Estimated by a model fitted to DFT

Within estimated r2SCAN+rVV10, a V₃S(101) (I4̄2m)/Ga(100) (Cmce) stack is found to have a work per unit area to separate the interface into two free surfaces of 2.38 J m-2.
Within estimated r2SCAN+rVV10, a PtGe₂(101) (Pnnm)/CuSe₂(001) (Pnnm) stack is found to have a work per unit area to separate the interface into two free surfaces of 1.09 J m-2.
Within estimated r2SCAN+rVV10, a CaF₂(111) (Fm3̄m)/Li₂S(111) (Fm3̄m) stack is found to have a work per unit area to separate the interface into two free surfaces of 1.01 J m-2.
Within estimated r2SCAN+rVV10, a TbAs(100) (Fm3̄m)/Sr₂Nb₅O₉(001) (P4/mmm) stack is found to have a work per unit area to separate the interface into two free surfaces of 1.79 J m-2.
an Ag₂F(101̄0) (P3̄m1)/Fe₂B(101) (I4/mcm) stack was studied in estimated r2SCAN+rVV10, where its work per unit area to separate the interface into two free surfaces equals 1.89 J m-2.
I41md NbAs(001) on P-3m1 TiS2(0001) was studied in estimated r2SCAN+rVV10 (remark: this method failed a lab check: work of separation), where its work per unit area to separate the interface into two free surfaces equals 2.74 J m-2.
Within estimated r2SCAN+rVV10, a HfIr₃(110) (Pm3̄m)/SrAg₅(101̄0) (P6/mmm) stack is found to have a work per unit area to separate the interface into two free surfaces of 2.9 J m-2.
a BaB₂Se₆(001) (Cmce)/ZnSe(110) (F4̄3m) stack was studied in estimated r2SCAN+rVV10, where its work per unit area to separate the interface into two free surfaces equals 0.24 J m-2.
Within estimated r2SCAN+rVV10, a ZrO₂(100) (Pca2₁)/CaSO₄(010) (Cmcm) stack is found to have a work per unit area to separate the interface into two free surfaces of 0.81 J m-2.
Within estimated r2SCAN+rVV10, a MoC(112̄0) (P6̄m2)/HfC(100) (Fm3̄m) stack is found to have a work per unit area to separate the interface into two free surfaces of 2.63 J m-2.
Within estimated r2SCAN+rVV10, a PdCoO₂(011̄5) (R3̄m)/Co₂MnAl(100) (Fm3̄m) stack is found to have a work per unit area to separate the interface into two free surfaces of 3.95 J m-2.
I41/amd Sn(110) on Pmmn Cu3Al(100) was studied in estimated r2SCAN+rVV10, where its work per unit area to separate the interface into two free surfaces equals 1.84 J m-2.
P-6m2 TaN(11-20) on Pm-3n Nb3Sn(111) was studied in estimated r2SCAN+rVV10, where its work per unit area to separate the interface into two free surfaces equals 3.71 J m-2.
Fm-3m Pd(110) on P42/mnm Ti2N(111) was studied in estimated r2SCAN+rVV10, where its work per unit area to separate the interface into two free surfaces equals 4.81 J m-2.
a HfO₂(010) (Pbca)/ZnPdF₆(011̄2) (R3̄) stack was studied in estimated r2SCAN+rVV10, where its work per unit area to separate the interface into two free surfaces equals 1.66 J m-2.
Within estimated r2SCAN+rVV10, Fd-3m NdMg2(100) on F-43m TiNiSn(110) (remark: this method failed a lab check: work of separation) is found to have a work per unit area to separate the interface into two free surfaces of 2.62 J m-2.
Within estimated r2SCAN+rVV10, a V₂GaC(0001) (P6₃/mmc)/CuBSe₂(101) (I4̄2d) stack (remark: this method failed a lab check: work of separation) is found to have a work per unit area to separate the interface into two free surfaces of 2.75 J m-2.
a Nb₂Se₃(101̄) (P2₁/m)/CoSi(110) (P2₁3) stack was studied in estimated r2SCAN+rVV10, where its work per unit area to separate the interface into two free surfaces equals 0.69 J m-2.
a NbPd₃(001) (I4/mmm)/Ag(110) (Fm3̄m) stack was studied in estimated r2SCAN+rVV10, where its work per unit area to separate the interface into two free surfaces equals 3.08 J m-2.
an YGa₂(112̄0) (P6/mmm)/InSe(0001) (P6₃/mmc) stack was studied in estimated r2SCAN+rVV10 (remark: this method failed a lab check: work of separation), where its work per unit area to separate the interface into two free surfaces equals 0.48 J m-2.
an Ir(110) (Fm3̄m)/BaSrTi₂O₆(100) (I4mm) [perovskite (110)] stack was studied in estimated r2SCAN+rVV10 (remark: this method failed a lab check: work of separation), where its work per unit area to separate the interface into two free surfaces equals 1.88 J m-2.
Within estimated r2SCAN+rVV10, a MgAg(100) (Pm3̄m)/In(101) (I4/mmm) stack is found to have a work per unit area to separate the interface into two free surfaces of 1.55 J m-2.
Within estimated r2SCAN+rVV10, a Ta₂B(101) (I4/mcm)/NaI(110) (Fm3̄m) stack (remark: this method failed a lab check: work of separation) is found to have a work per unit area to separate the interface into two free surfaces of 0.85 J m-2.
a Re(0001) (P6₃/mmc)/NiSi(011) (Pnma) stack was studied in estimated r2SCAN+rVV10, where its work per unit area to separate the interface into two free surfaces equals 4.03 J m-2.
a SrBi₂Ta₂O₉(100) (Cmc2₁)/CuCl(110) (F4̄3m) stack was studied in estimated r2SCAN+rVV10, where its work per unit area to separate the interface into two free surfaces equals 0.52 J m-2.
Within estimated r2SCAN+rVV10, a Cu₃Au(110) (Pm3̄m)/HfSi(110) (Pnma) stack is found to have a work per unit area to separate the interface into two free surfaces of 3.16 J m-2.
a LuMg(100) (Pm3̄m)/Nb₂₁S₈(110) (I4/m) stack was studied in estimated r2SCAN+rVV10, where its work per unit area to separate the interface into two free surfaces equals 3.24 J m-2.
a TaB₂(101̄1) (P6/mmm)/Zr₂Si(101) (I4/mcm) stack was studied in estimated r2SCAN+rVV10, where its work per unit area to separate the interface into two free surfaces equals 3.36 J m-2.
a TmAu(110) (Pm3̄m)/BaTiO₃(100) (P4mm) stack was studied in estimated r2SCAN+rVV10 (remark: this method failed a lab check: work of separation), where its work per unit area to separate the interface into two free surfaces equals 2.55 J m-2.
Within estimated r2SCAN+rVV10, a Cr₅B₃(112) (I4/mcm)/B₆P(011̄2) (R3̄m) stack (remark: this method failed a lab check: work of separation) is found to have a work per unit area to separate the interface into two free surfaces of 3.92 J m-2.
Within estimated r2SCAN+rVV10, a TaSe₃(102̄) (P2₁/m)/HfS₃(001) (P2₁/m) stack (remark: this method failed a lab check: work of separation) is found to have a work per unit area to separate the interface into two free surfaces of 0.2 J m-2.
P42/n Ag4SiO4(110) on R-3m SrCN2(11-20) was studied in estimated r2SCAN+rVV10, where its work per unit area to separate the interface into two free surfaces equals 1.16 J m-2.